Machine-learning estimates, not calculations

{"formula": "tantalum monoboride (111) (Cmcm)/zirconia(001) (P4₂/nmc)", "xc": "estimated r2SCAN+rVV10", "remark": "this method failed a lab check: work of separation", "ideal work of separation (W_sep) [J/m2]": 2.42}
{"formula": "cadmium chloride (0001) (R-3m)/platinum tetrafluoride (110) (Fdd2)", "xc": "estimated r2SCAN+rVV10", "ideal work of separation (W_sep) [J/m2]": 0.19}
{"formula": "zirconium(10-10) (P6₃/mmc)/Mn₂Au(110) (I4/mmm)", "xc": "estimated r2SCAN+rVV10", "ideal work of separation (W_sep) [J/m2]": 3.2}
{"formula": "palladium diarsenide (111) (Pa-3)/indium phosphide (111)A (F-43m)", "xc": "estimated r2SCAN+rVV10", "remark": "this method failed a lab check: work of separation", "ideal work of separation (W_sep) [J/m2]": 1.75}
{"formula": "aluminum(100) (Fm-3m)/tin disulfide (0001) (P-3m1)", "xc": "estimated r2SCAN+rVV10", "remark": "this method failed a lab check: work of separation", "ideal work of separation (W_sep) [J/m2]": 1.64}
{"formula": "niobium monoxide (100) (Pm-3m)/ZrCoBi(110) (F-43m)", "xc": "estimated r2SCAN+rVV10", "remark": "this method failed a lab check: work of separation", "ideal work of separation (W_sep) [J/m2]": 2.8}
{"formula": "Pbcn W2C(010) on Cmcm SrSn(010)", "xc": "estimated r2SCAN+rVV10", "ideal work of separation (W_sep) [J/m2]": 2.26}
{"formula": "PtAl(111) (P2₁3)/ceria(111) (Fm-3m)", "xc": "estimated r2SCAN+rVV10", "remark": "this method failed a lab check: work of separation", "ideal work of separation (W_sep) [J/m2]": 1.79}
{"formula": "Pm-3m NbO(100) on I-42d CuInTe2(001)", "xc": "estimated r2SCAN+rVV10", "remark": "this method failed a lab check: work of separation", "ideal work of separation (W_sep) [J/m2]": 2.62}
{"formula": "Ti₅Te₄(110) (I4/m)/ZnPtF₆(01-12) (R-3)", "xc": "estimated r2SCAN+rVV10", "remark": "this method failed a lab check: work of separation", "ideal work of separation (W_sep) [J/m2]": 1.03}
{"formula": "bismuth ruthenate (110) (Fd-3m)/LuIr₂(110) (Fd-3m)", "xc": "estimated r2SCAN+rVV10", "ideal work of separation (W_sep) [J/m2]": 3.51}
{"formula": "titanium diantimonide (101) (I4/mcm)/lanthanum vanadate (010) (P2₁/c)", "xc": "estimated r2SCAN+rVV10", "remark": "this method failed a lab check: work of separation", "ideal work of separation (W_sep) [J/m2]": 0.93}
{"formula": "thorium(111) (Fm-3m)/copper(II) sulfide (0001) (P6₃/mmc)", "xc": "estimated r2SCAN+rVV10", "ideal work of separation (W_sep) [J/m2]": 4.23}
{"formula": "strontium hydride chloride (001) (P4/nmm)/silver copper sulfide (010) (Cmcm)", "xc": "estimated r2SCAN+rVV10", "ideal work of separation (W_sep) [J/m2]": 0.37}
{"formula": "platinum diselenide (0001) (P-3m1)/gallium arsenate (0001) (P3₁21)", "xc": "estimated r2SCAN+rVV10", "remark": "this method failed a lab check: work of separation", "ideal work of separation (W_sep) [J/m2]": 0.44}
{"formula": "MgAl₂Se₄(0001) (R-3m)/rubidium chloride (100) (Fm-3m)", "xc": "estimated r2SCAN+rVV10", "ideal work of separation (W_sep) [J/m2]": 0.19}
{"formula": "scandium diboride (10-11) (P6/mmm)/Cu₂CdSiS₄(010) (Pmn2₁)", "xc": "estimated r2SCAN+rVV10", "remark": "this method failed a lab check: work of separation", "ideal work of separation (W_sep) [J/m2]": 1.44}
{"formula": "vanadium phosphide (10-10) (P6₃/mmc)/AlInN₂(010) (Pmc2₁) [wurtzite (10-10)]", "xc": "estimated r2SCAN+rVV10", "remark": "this method failed a lab check: work of separation", "ideal work of separation (W_sep) [J/m2]": 1.77}
{"formula": "zirconia(100) (Pca2₁)/strontium chloride (110) (Fm-3m)", "xc": "estimated r2SCAN+rVV10", "ideal work of separation (W_sep) [J/m2]": 0.68}
{"formula": "Co₂MnGe(100) (Fm-3m)/barium titanate (100) (Amm2)", "xc": "estimated r2SCAN+rVV10", "remark": "this method failed a lab check: work of separation", "ideal work of separation (W_sep) [J/m2]": 2.79}
{"formula": "tantalum ditelluride (20-1) (C2/m)/ThNiSn(110) (F-43m)", "xc": "estimated r2SCAN+rVV10", "remark": "this method failed a lab check: work of separation", "ideal work of separation (W_sep) [J/m2]": 1.19}
{"formula": "P63/mmc CuS(0001) on Pm-3m PrHg(110)", "xc": "estimated r2SCAN+rVV10", "ideal work of separation (W_sep) [J/m2]": 2.52}
{"formula": "molybdenum diphosphide (010) (Cmc2₁)/Ag₃Sn(100) (Pmmn)", "xc": "estimated r2SCAN+rVV10", "ideal work of separation (W_sep) [J/m2]": 1.47}
{"formula": "Pm-3m Ti3InN(110) on C2/m CuAl(001)", "xc": "estimated r2SCAN+rVV10", "ideal work of separation (W_sep) [J/m2]": 3.7}